Estimates for ideal, clean interfaces

Q: What does ML-estimated r²SCAN+rVV10 give for LaCuOS (102) on a LaLuO₃ (100) substrate?
A: The work of separation (WoS) is 1.2 J/m2.

Q: What does ML-estimated r²SCAN+rVV10 give for In (110) on a Ge (100) substrate (remark: this method failed a lab check: work of separation)?
A: The work of separation (WoS) is 1.36 J/m2.

Task: estimate the ML-estimated r²SCAN+rVV10 result for AlP (100) on a Ca₂PI (101̄4) substrate.
Answer: work of separation (WoS) 1.03 J/m2

Q: What does ML-estimated r²SCAN+rVV10 give for I4/mmm Y2BiO2(103) on P4/nmm ZrSiS(001)?
A: The work of separation (WoS) is 0.76 J/m2.

Task: estimate the ML-estimated r²SCAN+rVV10 result for Ni₂Ge (101) on a CaGa₄O₇ (100) substrate (remark: this method failed a lab check: work of separation).
Answer: work of separation (WoS) 1.7 J/m2

Q: What does ML-estimated r²SCAN+rVV10 give for P6/mmm NbB2(10-11) on P-6m2 MoP(10-10)?
A: The work of separation (WoS) is 2.17 J/m2.

Q: What does ML-estimated r²SCAN+rVV10 give for P-3m1 CaMg2N2(0001) on Fm-3m SrS(100)?
A: The work of separation (WoS) is 0.56 J/m2.

Task: estimate the ML-estimated r²SCAN+rVV10 result for c-BN (100) on a RbF (100) substrate.
Answer: work of separation (WoS) 0.64 J/m2

Task: estimate the ML-estimated r²SCAN+rVV10 result for TiW (100) [bcc (100)] on a PbSe (111) substrate (remark: this method failed a lab check: work of separation).
Answer: work of separation (WoS) 2.54 J/m2

Task: estimate the ML-estimated r²SCAN+rVV10 result for Ba (110)/CoSi (110) (FeSi type) (remark: this method has passed no lab check, and failed one on pairs that react).
Answer: interfacial cleavage energy 2.17 J/m2

Q: What does ML-estimated r²SCAN+rVV10 give for La (111)/Li-terminated LiAlO₂ (101) (γ-LiAlO2 type) (remark: this method failed a lab check: a work of adhesion's change between two substrates)?
A: The interfacial cleavage energy is 0.89 J/m2.

Task: estimate the ML-estimated r²SCAN+rVV10 result for ZrGe₂ (021) on a ZnF₂ (100) substrate (remark: this method failed a lab check: work of separation).
Answer: work of separation (WoS) 0.64 J/m2

Q: What does ML-estimated r²SCAN+rVV10 give for P63/m Ti3Se4(10-10) on Pm-3m YPd3(110)?
A: The work of separation (WoS) is 1.98 J/m2.

Q: What does ML-estimated r²SCAN+rVV10 give for TaN (101̄0) [P6̄m2] on a Sr₂NI (101̄4) substrate (remark: this method failed a lab check: work of separation)?
A: The work of separation (WoS) is 0.73 J/m2.

Q: What does ML-estimated r²SCAN+rVV10 give for TmTl (110) on an Ag₃AsSe₃ (112̄0) substrate (remark: this method failed a lab check: work of separation)?
A: The work of separation (WoS) is 1.75 J/m2.

Q: What does ML-estimated r²SCAN+rVV10 give for Cu₆Sn₅ (100) on a Rh (111) substrate?
A: The work of separation (WoS) is 3.23 J/m2.

Q: What does ML-estimated r²SCAN+rVV10 give for RuAl (100) on a Sr₃Ti₂O₇ (001) substrate (remark: this method failed a lab check: work of separation)?
A: The work of separation (WoS) is 1.57 J/m2.

Task: estimate the ML-estimated r²SCAN+rVV10 result for MgGeP₂ (001) on a tetragonal PbTiO₃ (100) substrate.
Answer: work of separation (WoS) 1.22 J/m2

Task: estimate the ML-estimated r²SCAN+rVV10 result for I4/mcm CuAl2(110) on Pmmn Cu3Sn(001).
Answer: work of separation (WoS) 2.05 J/m2

Q: What does ML-estimated r²SCAN+rVV10 give for I4/mmm WSi2(101) on Pm-3m LaAlO3(110) (remark: this method failed a lab check: work of separation)?
A: The work of separation (WoS) is 1.57 J/m2.

Q: What does ML-estimated r²SCAN+rVV10 give for V₃Si (100) on a PrOCl (001) substrate (remark: this method failed a lab check: work of separation)?
A: The work of separation (WoS) is 0.65 J/m2.

Task: estimate the ML-estimated r²SCAN+rVV10 result for NiB (010) on a V₂B₃ (111) substrate.
Answer: work of separation (WoS) 3.48 J/m2

Task: estimate the ML-estimated r²SCAN+rVV10 result for Bi (0001)/TaB (111) (CrB type) (remark: this method has passed no lab check, and failed one on pairs that react).
Answer: interfacial cleavage energy 1.19 J/m2

Q: What does ML-estimated r²SCAN+rVV10 give for RhSi (110) on a Gd₂BiO₂ (001) substrate?
A: The work of separation (WoS) is 2.53 J/m2.

Q: What does ML-estimated r²SCAN+rVV10 give for Ge₂As₂Te₅ (0001) on a cubic ZrO₂ (110) substrate?
A: The work of separation (WoS) is 0.5 J/m2.

Task: estimate the ML-estimated r²SCAN+rVV10 result for P-3m1 Ni2In3(0001) on Fm-3m AgCl(100) (remark: this method failed a lab check: work of separation).
Answer: work of separation (WoS) 1.22 J/m2

Task: estimate the ML-estimated r²SCAN+rVV10 result for CuAl₂ (110) on a Nb₃B₂ (100) substrate.
Answer: work of separation (WoS) 3.51 J/m2

Task: estimate the ML-estimated r²SCAN+rVV10 result for P6/mmm LaCu2(10-11) on Pmc21 AlInN2(110) [wurtzite (10-10)] (remark: this method failed a lab check: work of separation).
Answer: work of separation (WoS) 2.54 J/m2

Task: estimate the ML-estimated r²SCAN+rVV10 result for Fm-3m PaN(100) on Im-3m V(111).
Answer: work of separation (WoS) 3.66 J/m2

Q: What does ML-estimated r²SCAN+rVV10 give for Al (111) on a HfH₂ (112) substrate?
A: The work of separation (WoS) is 2.14 J/m2.

Q: What does ML-estimated r²SCAN+rVV10 give for Pm-3m ZrRu(110) on Pm-3m VIr3(111)?
A: The work of separation (WoS) is 5.03 J/m2.

Task: estimate the ML-estimated r²SCAN+rVV10 result for Rb₂Se (111) on a CsCuO (110) substrate.
Answer: work of separation (WoS) 0.38 J/m2